Machine-learning estimates, not calculations

[estimated r²SCAN+rVV10] Fm-3m Ag(100) on Fdd2 Sr3P4(010) (remark: this method failed a lab check: work of separation): work of separation (WoS) = 1 J m-2
[estimated r²SCAN+rVV10] P-3m1 Ta2C(0001) on P213 CoSi(100): work of separation (WoS) = 4.8 J m-2
[estimated r²SCAN+rVV10] Ir3Si4 (100) [Pnma] on a La4Ti3O12 (0001) [R-3] substrate (remark: this method failed a lab check: work of separation): work of separation (WoS) = 1.26 J m-2
[estimated r²SCAN+rVV10] Pm-3m Ti3AlC(100) on P-1 Nb2Se9(001) (remark: this method failed a lab check: work of separation): work of separation (WoS) = 3.23 J m-2
[estimated r²SCAN+rVV10] P4/mbm Mo3B2(110) on P2/c MgWO4(010) (remark: this method failed a lab check: work of separation): work of separation (WoS) = 1.23 J m-2
[estimated r²SCAN+rVV10] TiN (100) [Fm-3m] on a RbYS2 (10-14) [R-3m] substrate (remark: this method failed a lab check: work of separation): work of separation (WoS) = 0.64 J m-2
[estimated r²SCAN+rVV10] TaIrTe4 (001) [Pmn21] on a RuAl (111) [Pm-3m] substrate: work of separation (WoS) = 1.88 J m-2
[estimated r²SCAN+rVV10] NiMnSb (100) [F-43m] on a Cr3C2 (101) [Pnma] substrate: work of separation (WoS) = 3.63 J m-2
[estimated r²SCAN+rVV10] CaTi2O4 (001) [Cmcm] on a NbN (100) [Fm-3m] substrate: work of separation (WoS) = 1.74 J m-2
[estimated r²SCAN+rVV10] Au (110) [Fm-3m] on a HfSi2 (010) [Cmcm] substrate: work of separation (WoS) = 3.06 J m-2
[estimated r²SCAN+rVV10] YSi2 (11-20) [P6/mmm] on a Pt3Ge2 (100) [Pnma] substrate: work of separation (WoS) = 3.11 J m-2
[estimated r²SCAN+rVV10] LaRh (010) [Cmcm] on a Bi2O2Se (103) [I4/mmm] substrate (remark: this method failed a lab check: work of separation): work of separation (WoS) = 1.84 J m-2
[estimated r²SCAN+rVV10] Fe (110) bonded to CaWO4 (112) (remark: this method failed a lab check: a work of adhesion's change between two substrates): interfacial cleavage energy = 1.09 J m-2
[estimated r²SCAN+rVV10] MgS (100) [Fm-3m] on a SnSb2Te4 (0001) [R-3m] substrate: work of separation (WoS) = 0.31 J m-2
[estimated r²SCAN+rVV10] KF (100) [Fm-3m] on an Al2TiO5 (010) [Cmcm] substrate: work of separation (WoS) = 0.9 J m-2
[estimated r²SCAN+rVV10] R-3c FeBO3(10-11) on Pnma SnS(100): work of separation (WoS) = 0.53 J m-2
[estimated r²SCAN+rVV10] CsCl (100) [Pm-3m] on a CuGaSe2 (110) [I-42d] substrate: work of separation (WoS) = 0.46 J m-2
[estimated r²SCAN+rVV10] Cu2HgGeS4 (001) [I-42m] on a KZnF3 (100) [Pm-3m] substrate: work of separation (WoS) = 0.54 J m-2
[estimated r²SCAN+rVV10] Be (0001) bonded to CaCO3 (10−14) (remark: this method failed a lab check: a work of adhesion's change between two substrates): interfacial cleavage energy = 0.68 J m-2
[estimated r²SCAN+rVV10] I4/mmm Gd2BiO2(001) on Pm-3m MgAg(110): work of separation (WoS) = 1.66 J m-2
[estimated r²SCAN+rVV10] Ni2B (211) [I4/mcm] on a Pt3Ge (211) [I4/mcm] substrate: work of separation (WoS) = 3.7 J m-2
[estimated r²SCAN+rVV10] ThSe (100) [Fm-3m] on a TbTe (100) [Fm-3m] substrate: work of separation (WoS) = 1.24 J m-2
[estimated r²SCAN+rVV10] Sr2Ru3O10 (10-1) [C2/m] on a Pt (110) [Fm-3m] substrate: work of separation (WoS) = 2.44 J m-2
[estimated r²SCAN+rVV10] CeO2 (111) [Fm-3m] on a GaN (110) [F-43m] substrate: work of separation (WoS) = 1.36 J m-2